Y2CoS2O14Te2 (P-1), at 300 K / ML-r²SCAN+U / c-axis lattice thermal conductivity: 1.4 W/m·K
TaAcO4 (I4_1/a), at 300 K / ML-DFT-r2SCAN / c-axis lattice thermal conductivity: 2.9 W/m·K
SnKPO5 (I-4), at 300 K / ML-r²SCAN+rVV10 / c-axis lattice thermal conductivity: 1.6 W/m·K
AuNaF4 (P-1), at 300 K / ML-DFT-r2SCAN / c-axis lattice thermal conductivity: 1.3 W/m·K
W2CuLaO8 (P-1), at 300 K / ML-DFT-r2SCAN / c-axis lattice thermal conductivity: 1.7 W/m·K
LaAlSe3 (Pnma), at 300 K / ML-r²SCAN+rVV10 / c-axis lattice thermal conductivity: 1.7 W/m·K
BiLiBaS3 (Cmcm), at 300 K / ML-DFT-r2SCAN / c-axis lattice thermal conductivity: 1.2 W/m·K
VRhPuF6 (P312), at 300 K / ML-r²SCAN+U / c-axis lattice thermal conductivity: 4 W/m·K
La3(BO3)Se3 (P-1), at 300 K / ML-DFT-r2SCAN / c-axis lattice thermal conductivity: 1.9 W/m·K
GeSb2Se6 (P1), at 300 K / ML-DFT-r2SCAN / c-axis lattice thermal conductivity: 0.6 W/m·K
InLuF6 (Pmn2_1), at 300 K / ML-DFT-r2SCAN / c-axis lattice thermal conductivity: 2.4 W/m·K
SeAlS2 (Cc), at 300 K / ML-DFT-r2SCAN / c-axis lattice thermal conductivity: 2.7 W/m·K
HfGd2S5 (Pnma), at 300 K / ML-DFT-r2SCAN / c-axis lattice thermal conductivity: 3.0 W/m·K
ZnGa2Sn7S11 (P21/c), at 300 K / ML-r²SCAN+rVV10 / c-axis lattice thermal conductivity: 0.8 W/m·K
ScY7O12 (C2/c), at 300 K / ML-DFT-r2SCAN / c-axis lattice thermal conductivity: 10 W/m·K
RbSr2Ca6AsF22 (P-1), at 300 K / ML-DFT-r2SCAN / c-axis lattice thermal conductivity: 1.3 W/m·K